NiV7 (space group Pm-3) | ML-DFT-r2SCAN | bulk modulus B: 202 GPa
BaMgCd2Hg4S8 (space group C2/m) | ML-r2SCAN+rVV10 | bulk modulus B: 44.1 GPa
RbP3O8 (space group P-3) | ML-r2SCAN+rVV10 | bulk modulus B: 49.2 GPa
K2CdPt2O6 (space group C2/m) | ML-DFT-r2SCAN | bulk modulus B: 85 GPa
Al3FeGa2ScSe2Tm (space group I-42d) | ML-r2SCAN+rVV10 | bulk modulus B: 86 GPa
AlMnOs2 (space group Fm-3m) | ML-DFT-r2SCAN | bulk modulus B: 266 GPa
AuHfLa2O10PSr (space group P-1) | ML-r2SCAN+U+rVV10 | bulk modulus B: 115 GPa
AuSiSrTe4Y (space group Cc) | ML-DFT-r2SCAN | bulk modulus B: 32.7 GPa